Machine-learning estimates, not calculations

beta-Si3N4 in #176, S–Ge defect pair (S_N–Ge_Si); ML-HSE06; complex binding energy for Ge_Si^{×} + S_N′ ⇌ (Ge_Si-S_N)′ (isolated defects minus complex) 2.02 eV